ML-r2SCAN + spin-orbit coupling gives Ac2SbH3 (C2/m) a valence-band spin-splitting coefficient α of 0.0000 eV Å.
ML-r2SCAN + spin-orbit coupling gives RbAu$_{5}$S$_{6}$ (P2$_{1}$/m, #11) a valence-band spin-splitting coefficient α of 0.0000 eV Å.
ML-r2SCAN + spin-orbit coupling gives TiFeRuGe (F-43m, #216) a valence-band spin-splitting coefficient α of 0.0425 eV Å.
ML-r2SCAN + spin-orbit coupling predicts that Rb3Al2H9 (P63/mmc) has a valence-band spin-splitting coefficient α of 0.0000 eV Å.
ML-r2SCAN + spin-orbit coupling predicts that BeGaF$_{5}$ (C2/c, #15) has a valence-band spin-splitting coefficient α of 0.0000 eV Å.
ML-r2SCAN + spin-orbit coupling gives Ba$_{2}$Al$_{2}$S$_{5}$ (P1, #1) a valence-band spin-splitting coefficient α of 0.0815 eV Å.
ML-r2SCAN + spin-orbit coupling gives RaLiTeF (P4/nmm, #129) a valence-band spin-splitting coefficient α of 0.0000 eV Å.
ML-r2SCAN + spin-orbit coupling gives SrCrAgSe$_{3}$ (C2/m, #12) a valence-band spin-splitting coefficient α of 0.0000 eV Å.